Machine-learning estimates, not calculations

compound & space group & case & theory & remark & ε(2+/+) − E$_{v}$ [eV] \\
\hline
monoclinic HfO2 & P21/c & Fe on Hf's site next to Re on Hf's site & surrogate hybrid DFT (HSE06) & shallow levels aren't counted & 2.07 \\